Estimated by a model fitted to DFT

We ran ML-predicted DFT-HSE06 on a defect pair of substitutional Ag and a Ni interstitial in silicon and found that its E_b for (Ag_{Si}–Ni_{i}) (q = +1) formed from Ag_{Si} (q = +1) + Ni_{i} (q = 0) (> 0 is attractive) is 0.84 eV.
When a defect pair of As replacing Ce and Sn replacing Ce in ceria (CeO2) [Fm-3m] is calculated with ML-estimated DFT-HSE06, the E_b for (As_{Ce}–Sn_{Ce}) (q = +2) formed from As_{Ce} (q = +1) + Sn_{Ce} (q = +1) (> 0 is attractive) is 0.4 eV.
We ran estimated DFT-HSE06 on C on O's site next to interstitial O in α-Al2O3 [R-3c] and found that its E_b for (C_{O}–O_{i}) (q = +2) formed from C_{O} (q = +2) + O_{i} (q = 0) (> 0 is attractive) is 3.93 eV.
We ran estimated DFT-HSE06 on the Zn–vacancy pair in germanium (remark: shallow levels aren't counted) and found that its (−2/−1) thermodynamic transition level above the valence band edge is 0.29 eV.
We ran ML-DFT-r2SCAN on interstitial Ta diffusion in gallium phosphide (q = 0) and found that its migration barrier is 1.49 eV.
We ran ML-predicted DFT-r2SCAN on interstitial Sn diffusion in rutile titanium dioxide [P4_2/mnm] (q = +2) and found that its migration barrier is 1.41 eV.
When a defect pair of As replacing Hf and a Li interstitial in monoclinic hafnium oxide is calculated with surrogate DFT-HSE06, the E_b for (As_{Hf}–Li_{i}) (q = -2) formed from As_{Hf} (q = -3) + Li_{i} (q = +1) (> 0 is attractive) is 1.62 eV.
We ran ML-predicted DFT-HSE06 on a defect pair of a Co interstitial and a Cu interstitial in zinc telluride and found that its E_b for E_F = E_v + E_g/2 (> 0 is attractive) is -0.11 eV.
When a defect pair of an O-on-Zr antisite defect and a H interstitial in ordered Hf0.5Zr0.5O2 [Pc] (ordered alloy structure) is calculated with estimated DFT-HSE06, the E_b for (O_{Zr}–H_{i}) (q = +3) formed from O_{Zr} (q = +2) + H_{i} (q = +1) (> 0 is attractive) is 0.67 eV.
When I on N's site next to Ti on Al's site in wurtzite AlN [P63mc] is calculated with surrogate DFT-HSE06, the E_b for neutral defects (> 0 is attractive) is 1.32 eV.
We ran ML-DFT-HSE06 on Ga on O's site next to Y on Zr's site in monoclinic ZrO2 [P21/c] (remark: shallow levels aren't counted) and found that its (0/+2) thermodynamic transition level above the valence band edge is 2.96 eV.
When a defect pair of Mg replacing Si and interstitial Hf in hafnium silicate [I4_1/amd] is calculated with ML-predicted DFT-HSE06 (remark: shallow levels aren't counted), the (0/+1) thermodynamic transition level above the valence band edge is 4.79 eV.